Estimates for ideal, clean interfaces

We ran ML-r2SCAN+rVV10 on orthorhombic IrSi(011) with a cubic Ba₃SnO(100) overlayer and found that its work of separation is 2.09 J/m².